# Properties predicted by machine learning for possibly hypothetical materials (not simulated directly)

We ran ML-r2SCAN+U on LaYTiMnO6 [P312] (at a temperature of 300 K) and found that its isotopically pure lattice thermal conductivity is 3.0 W/(m K).

We ran ML-DFT (r2SCAN) on ordered Sr0.5Ca0.5AgP [P-3m1] and found that its mean lattice thermal conductivity with one isotope of each element at 300 K by the Boltzmann equation in r2SCAN is 2.6 W/(m K).

We ran ML-r2SCAN+rVV10 on Dy2Sc21Tl7Se2S36 [P-1] (at a temperature of 300 K) and found that its isotopically pure lattice thermal conductivity is 1.0 W/(m K).

We ran ML-DFT (r2SCAN) on ordered ZrSe1.5S1.5 [Pm] (at a temperature of 300 K) and found that its isotopically pure lattice thermal conductivity is 8 W/(m K).

When LiCoO2 [R-3m] (temperature: 300) is calculated with ML-DFT (r2SCAN), the mean lattice thermal conductivity with one isotope of each element at 300 K by the Boltzmann equation in r2SCAN is 30 W/(m K).

When MnRu4WO12 [Pna21] (at 300 K) is calculated with ML-r2SCAN+U, the isotopically pure lattice thermal conductivity is 10 W/(m K).

When LaCo2BiF12 [R-3m] (at a temperature of 300 K) is calculated with ML-r2SCAN+U, the isotopically pure lattice thermal conductivity is 1.1 W/(m K).

We ran ML-DFT (r2SCAN) on Ca3LuCuRuO9 [Cmc2_1] (at a temperature of 300 K) and found that its isotopically pure lattice thermal conductivity is 2.4 W/(m K).

We ran ML-DFT (r2SCAN) on CaDyScS4 [C2] (at a temperature of 300 K) and found that its isotopically pure lattice thermal conductivity is 3 W/(m K).

We ran ML-r2SCAN+rVV10 on GeSbS3 [R-3] (temperature: 300) and found that its mean lattice thermal conductivity with one isotope of each element at 300 K by the Boltzmann equation in r2SCAN is 2.0 W/(m K).

When Ga12SbAs2P9 [Cm] is calculated with ML-DFT (r2SCAN), the mean lattice thermal conductivity with one isotope of each element at 300 K by the Boltzmann equation in r2SCAN is 34 W/(m K).

We ran ML-r2SCAN+rVV10 on Cs2ZnSnO4 [Cc] and found that its mean lattice thermal conductivity with one isotope of each element at 300 K by the Boltzmann equation in r2SCAN is 1.0 W/(m K).

When Ba2Na2Mg11Sc2Sb2F40 [P-1] is calculated with ML-DFT (r2SCAN), the mean lattice thermal conductivity with one isotope of each element at 300 K by the Boltzmann equation in r2SCAN is 1.5 W/(m K).

When La3NdSn2Te4S4O28 [P-1] (at a temperature of 300 K) is calculated with ML-DFT (r2SCAN), the isotopically pure lattice thermal conductivity is 1.1 W/(m K).

When Li4MnW3O12 [P1] (at 300 K) is calculated with ML-DFT (r2SCAN), the isotopically pure lattice thermal conductivity is 4 W/(m K).

When Tl2SiO5 [Pnnm] is calculated with ML-DFT (r2SCAN), the mean lattice thermal conductivity with one isotope of each element at 300 K by the Boltzmann equation in r2SCAN is 2.3 W/(m K).